Estimates, from a fitted model

Each compound, then its ML-estimated band gap [eV]
Cd0.94Hg0.06Te = 1.2
Na0.3Cs0.7C = 4.0
GdNiO2 = 1.7
Al0.85Ga0.15As0.48Sb0.52 = 1.5
Al(CuSe)3 = 1.7
BaFe2S4 = 0.79
RbIn5S8 = 2.2
Sr3Sn0.9Bi2.1Se8 = 0.76
C2N2O0.9S0.1 = 3.9
In0.86Al0.14Sb = 0.46
NdOS = 2.5
Sb1.84Bi0.16Se3 = 1.0
Ga0.71Si0.0171Ge0.2679S2Cu0.735 = 2.2
Tl4PbCl6 = 3.2
Cu2.06Zn1.02Ge0.5643Sn0.0057Si0.41Se4 = 1.6
Al0.95Ga0.05Sb0.1As0.9 = 1.9
Se14Cl10 = 2.2
Bi6Te8Se2O11 = 1.3
Cs2Si3(SbS5)2 = 2.7
Pb0.77Sr0.23S = 1.3
Y2Sr6Ti4O17 = 3.6
Ba2ScPO6 (P21/c) = 5.1
Sb2Se2.74S0.26 = 1.2
Er2CuTe2Mo2O14 = 2.6
Rb0.85Cs0.15LaS2 = 3.8
MoO0.1Se1.9 = 1.5
Nb2O3 = 0.37
PdSeGa = 1.2
SrCaMgP2 = 2.0
monoclinic NiIn2Se4 (C2/m) = 1.0
orthorhombic CsDyMgSe3 (Cmcm) = 2.8
Cu2In2SiSe6 = 1.5